Machine-learning estimates, not calculations

{"compound": "InSe(0001) [P63/mmc]/Ba2NF(01-12) interface", "method": "surrogate r²SCAN+rVV10", "separation work [J/m^2]": 0.46}
{"compound": "SrRuO3(010)/Cu2ZnGeSe4(001) interface", "method": "surrogate r²SCAN+rVV10", "remark": "this method failed a lab check: work of separation", "separation work [J/m^2]": 1.3}